Estimates for ideal, clean interfaces

P6$_{3}$mc BeO (11$\bar{2}$0) grown on R$\bar{3}$m RbSmSe$_{2}$ (10$\bar{1}$4) by ML-r2SCAN+rVV10 -> work of separation W$_{sep}$ 0.43 J/m^2